{"formula": "hexagonal Ce3TiO8", "sg": "No. 186", "xc": "ML-r2SCAN+U", "gap slope with pressure [meV/GPa]": 16}
{"formula": "monoclinic BiCu2VO6", "sg": "No. 14", "xc": "ML-r2SCAN+U", "mean field temperature [K]": 50}